ML-HSE predicts that MoSrS4 in I41/a, No. 88 has a predicted smallest direct band-gap energy E_g,dir of 1.84 eV.

ML-r²SCAN gives K7Pd6S12Au in P21, No. 4 a predicted smallest direct band-gap energy E_g,dir of 1.33 eV.

ML-HSE gives CoMg2F6 in P42/mnm, No. 136 a predicted smallest direct band-gap energy E_g,dir of 5.37 eV.

ML-HSE predicts that Cd2ZnO3 in C2/m has a predicted smallest direct band-gap energy E_g,dir of 1.49 eV.